formula	symmetry	functional	shear modulus [GPa]
BaRhAl3	Cmcm	ML-r²SCAN	36.1
ZrAu2AsP	No. 11	ML-r2SCAN+rVV10	36.1
Sr2Zr6Ga5Si4	No. 220	ML-r²SCAN	64
Al35Si2As35	No. 156	ML-r²SCAN	43.3